Machine-learning estimates for possibly hypothetical materials (not simulated directly)

At the ML-r2SCAN+rVV10 level, amorphous Te48Bi18Al17Pb17 oxide (remark: a learned potential made the glass) shows a density of 6.30 g cm⁻³.
According to ML-r2SCAN meta-GGA, the (001) surface of Ta2NbAu2 (space group I4/mmm) has a *NH3 adsorption energy ΔE from r2SCAN of -0.66 eV.
According to ML-r2SCAN+D3, glassy Te-Ge-Sb (14 at.% Ge and 12 at.% Sb, balance Te) (remark: a learned potential made the glass) has a formation energy per atom of 0.06 eV atom⁻¹.
According to ML-r2SCAN+rVV10, glassy titanium lanthanum hafnium bismuth oxide (Ti0.59La0.22Hf0.1Bi0.09O1.845) (remark: a learned potential made the glass) has a formation energy per atom of -3.35 eV atom⁻¹.
At the ML-r2SCAN+U level, ScK2AlO4 (space group Fmm2) shows a B0 of 71 GPa.
According to ML-r2SCAN meta-GGA, a solid solution of nitrogen in iridium at a temperature of 750 K has a grain boundary segregation free energy of -1.12 eV.
According to ML-r2SCAN+rVV10, glassy zirconium lanthanum tantalum oxide (Zr0.67La0.17Ta0.16O1.995) (remark: a learned potential made the glass) has a density of 6.14 g cm⁻³.
According to ML-r2SCAN meta-GGA, Ag2CuO2 (space group Immm) has an electron-phonon resistivity at 300 K of 43.7 μΩ cm.
At the ML model of a learned potential level, amorphous Ge21Ta6Sb6S67 shows a density of 2.92 g cm⁻³.
According to ML-DD-r2SCANH with spin-orbit coupling, Sr2MgMoN4 (space group P21/m) has an estimated bandgap energy of 3.46 eV.
According to ML-r2SCAN meta-GGA, amorphous SiO2/HfO2 with an oxide layer of 75% Dy and 25% Te (remark: a learned potential made the glass; this method failed a lab check; the HfO2 is largely crystalline) has a ΔVth of -0.418 V.
At the ML-r2SCAN meta-GGA level, Ca7La6Ge3S21 (space group P21) shows a high-frequency dielectric constant ε∞ (r2SCAN) of 6.15.